ML-DFT (r2SCAN) gives Ti$_4$AsPd$_6$S$_{15}$ (R3m, no. 160) a highest plasma frequency of 1.5 eV. ML-DFT (r2SCAN) predicts that CsRhSeS (R3m, no. 160) has an electron mass (along c) of 0.6 m_e.